Output of a DFT surrogate for known or invented materials (not calculations)

We ran ML-r²SCAN+rVV10 on double-layer ScI$_{3}$ (remark: this method failed a lab check) and found that its work of adhesion (W$_{ad}$) is 0.188 J/m^2. We ran ML-r²SCAN+rVV10 on double-layer Ni$_{3}$Te$_{4}$ (remark: this method failed a lab check) and found that its work of adhesion (W$_{ad}$) is 0.600 J/m^2. We ran ML-r²SCAN+rVV10 on double-layer AlOBr (remark: this method failed a lab check) and found that its work of adhesion (W$_{ad}$) is 0.224 J/m^2. When double-layer NiFeTe$_{3}$ is calculated with ML-r²SCAN+rVV10 (remark: this method failed a lab check), the work of adhesion (W$_{ad}$) is 0.462 J/m^2. We ran ML-r²SCAN+rVV10 on double-layer CoPtTe$_{4}$ (remark: this method failed a lab check) and found that its work of adhesion (W$_{ad}$) is 0.720 J/m^2. When double-layer CoCl$_{3}$ is calculated with ML-r²SCAN+rVV10 (remark: this method failed a lab check), the work of adhesion (W$_{ad}$) is 0.208 J/m^2. When double-layer SnBi$_{2}$S$_{4}$ is calculated with ML-r²SCAN+rVV10 (remark: this method failed a lab check), the work of adhesion (W$_{ad}$) is 0.280 J/m^2. When double-layer LuPS$_{4}$ is calculated with ML-r²SCAN+rVV10 (remark: this method failed a lab check), the work of adhesion (W$_{ad}$) is 0.228 J/m^2. We ran ML-r²SCAN+rVV10 on bilayer Cu2As4Te3Cl2 (remark: this method failed a lab check) and found that its work of adhesion (W$_{ad}$) is 0.331 J/m^2. When double-layer NbMn$_{2}$S$_{2}$ is calculated with ML-r²SCAN+rVV10 (remark: this method failed a lab check), the work of adhesion (W$_{ad}$) is 0.387 J/m^2. We ran ML-r²SCAN+rVV10 on double-layer TcTe$_{2}$ (remark: this method failed a lab check) and found that its work of adhesion (W$_{ad}$) is 0.329 J/m^2. We ran ML-r²SCAN+rVV10 on double-layer CrI$_{3}$ (remark: this method failed a lab check) and found that its work of adhesion (W$_{ad}$) is 0.212 J/m^2. We ran ML-r²SCAN+rVV10 on double-layer PTaSe$_{4}$ (remark: this method failed a lab check) and found that its work of adhesion (W$_{ad}$) is 0.297 J/m^2. When double-layer Zr$_{5}$As$_{2}$Te$_{4}$ is calculated with ML-r²SCAN+rVV10 (remark: this method failed a lab check), the work of adhesion (W$_{ad}$) is 0.382 J/m^2. We ran ML-r²SCAN+rVV10 on double-layer NbFeTe$_{2}$ (remark: this method failed a lab check) and found that its work of adhesion (W$_{ad}$) is 0.356 J/m^2. When bilayer CrAsSe3 is calculated with ML-r²SCAN+rVV10 (remark: this method failed a lab check), the work of adhesion (W$_{ad}$) is 0.307 J/m^2.